Estimated by a model fitted to DFT

Task: estimate the ML-predicted HSE result for the gallium–phosphorus complex (Ga_i–P_Ga) in beta-Ga2O3.
Answer: binding energy of the complex (neutral pair from neutral constituents, positive = bound) 1.63 eV

Task: estimate the ML-estimated HSE result for Li on Ga's site next to interstitial Co in wurtzite GaN (space group P63mc).
Answer: binding energy of the complex (Li_Ga (q = -2) + Co_i (q = +2) -> (Li_Ga–Co_i) (q = 0), positive = bound) 3.13 eV